Neural-network predictions for possibly hypothetical materials (not calculations)

When GdTiO4 (I41/a) is calculated with ML-r2SCAN and HSE06, the electronic permittivity is 4.58.
We ran ML-HSE06 hybrid DFT on ordered Sr0.75Ca0.25F2 (No. 139) and found that its electronic permittivity is 2.12.
We ran ML-r2SCAN meta-GGA on NbScY2O7 (No. 14) and found that its electronic permittivity is 4.66.
When Ge22Te21Ir14S2 (No. 12) is calculated with ML-r2SCAN meta-GGA, the electronic permittivity by r2SCAN is 18.2.
When IrSbS3 (No. 62) is calculated with ML-HSE06+D3, the electronic permittivity is 12.3.
When Tl3BSe3 (No. 11) is calculated with ML-r2SCAN and r2SCAN+rVV10, the electronic permittivity is 8.7.
When AlAgSi4O10 (No. 13) is calculated with ML-r2SCAN meta-GGA, the electronic permittivity is 2.43.
We ran ML-HSE06 hybrid DFT on Rb2La2O2SeS (No. 99) and found that its electronic permittivity is 4.02.
When EuKI3 (No. 221) is calculated with ML-r2SCAN and r2SCAN+rVV10, the electronic permittivity is 3.43.
When Ba6Si4Ge5Te2S2 (No. 11) is calculated with ML-r2SCAN meta-GGA, the electronic permittivity by r2SCAN is 8.4.
When CsPSe2 (No. 15) is calculated with ML-r2SCAN meta-GGA, the electronic permittivity by r2SCAN is 4.11.
We ran ML-HSE06 hybrid DFT on GaNaCaF6 (No. 163) and found that its electronic permittivity is 1.94.
When BeMg4Se5 (No. 82) is calculated with ML-r2SCAN+rVV10 and PBEsol+U, the electronic permittivity is 4.77.
We ran ML-HSE06 hybrid DFT on Mo2AlCsO8 (No. 164) and found that its electronic permittivity is 2.77.
We ran ML-r2SCAN meta-GGA on Sc4N2S3 (No. 58) and found that its electronic permittivity is 7.13.
When Ba2VN3 (Cmcm) is calculated with ML-r2SCAN meta-GGA, the electronic permittivity is 7.10.
We ran ML-r2SCAN meta-GGA on Al6Zn2CdSi2GeO18 (P-1) and found that its electronic permittivity by r2SCAN is 2.96.
We ran ML-r2SCAN meta-GGA on SrGd2B2PdW4O21 (P-1) and found that its electronic permittivity is 4.18.
When CsIF8 (No. 129) is calculated with ML-HSE06 hybrid DFT, the electronic permittivity is 2.07.
We ran ML-HSE06 hybrid DFT on Hf2MgCa2O7 (No. 113) and found that its electronic permittivity is 3.48.
When Sr2GeTe3 (No. 164) is calculated with ML-r2SCAN and r2SCAN+rVV10, the electronic permittivity is 8.8.
When NiAl2O4 (Fd-3m) is calculated with ML-r2SCAN0, the electronic permittivity is 3.17.
We ran ML-HSE06, on the structure from r2SCANh on KHgP3O9 (P212121) and found that its electronic permittivity in HSE06 is 2.52.
We ran ML-r2SCAN meta-GGA on LiBe3AlC2H2 (No. 186) and found that its electronic permittivity by r2SCAN is 6.02.
We ran ML-r2SCAN meta-GGA on CaBi2O4 (R3m) and found that its electronic permittivity is 5.38.
We ran ML-r2SCAN meta-GGA on LiAg2SbSeS3 (P1) and found that its electronic permittivity by r2SCAN is 6.65.
We ran ML-r2SCAN+U and HSE06 on MgNaCl3 (No. 221) and found that its electronic permittivity is 2.75.
When SrGeV2O8 (C2/c) is calculated with ML-r2SCAN meta-GGA, the electronic permittivity is 3.66.
When Ta2Mg2O7 (No. 91) is calculated with ML-r2SCAN meta-GGA, the electronic permittivity by r2SCAN is 3.97.
We ran ML-r2SCAN meta-GGA on Hf3Ba2Te8 (No. 189) and found that its electronic permittivity is 9.5.
When WNpCsO6 (No. 63) is calculated with ML-HSE06 hybrid DFT, the electronic permittivity is 4.12.
When AlZn2O2N (No. 36) is calculated with ML-HSE06 hybrid DFT, the electronic permittivity is 3.82.